Properties predicted by machine learning for materials that may not exist (not simulated directly)

ML-r²SCAN gives La2Pd4Zn3Ga (space group #115) a VLT (10 nm film) of 35.7 %.
ML-r²SCAN gives Pd9Zn3B (space group #14) a reflectance (λ = 633 nm) of 62.6 %.
ML-r²SCAN gives Ca7LaY12Ru4 (space group #44) an interband contribution to ε2 at 1 eV of 31.9.
ML-r²SCAN+rVV10 gives PbLa2O4 (space group #2) a hydrostatic bulk modulus of 55 GPa.
ML-r²SCAN+U gives Rb2AlO3 (space group Cmce) (at 300 K) a κL at 100 nm grain size of 1.33 W/mK.
ML-r²SCAN+rVV10 gives CuZn(110)/andalusite-structured Al2SiO5(001) (remark: this method failed a lab check) a min(W_sep, 2γ_metal) of 0.83 J m-2.
ML-r²SCAN with spin–orbit coupling gives Ag2In2Hf3Se8 (space group C2/m) a valence-band spin-splitting constant of 0.0000 eV Å.
ML-r²SCAN+rVV10 gives the point defect V_F^0 in AsHF4 (space group #14) (F-rich) a formation energy without structural relaxation of 4.45 eV.
ML-r²SCAN+U predicts that POF (space group #74) (at 300 K) has a percentage contribution of four-phonon processes to the scattering of heat-carrying phonons of 39.4.
ML-r²SCAN shifted to the HSE06 gap gives HfSi2O6 (space group #15) a direct-transition absorption coefficient α(589 nm) of 0.0 per μm.
ML-r²SCAN+rVV10 shifted to the HSE06 gap gives B4H4SeS7 (space group #20) an estimated optical absorption onset relative to Eg of 0.385 eV.
ML-r²SCAN predicts that Hf2NbMg (space group #123) has a cohesive energy Ec of 5.16 eV per atom.
ML-r²SCAN predicts that Co2ZnRu3 (space group #123) has a ratio of bulk to shear moduli (K/G) of 2.16.
ML-r²SCAN predicts that Ca5Tl3 (space group I4/mcm) has a ν of 0.301.
ML-r²SCAN+rVV10 with HSE06 band edges gives cubic Na2O(110) grown on orthorhombic Bi2TeO6(110) a conduction band offset Ec(Na2O) − Ec(Bi2TeO6) of 1.33 eV.
ML-r²SCAN predicts that CaMnCd2O5 (space group #149) has a Debye temperature θD from the average phonon frequency of 611 K.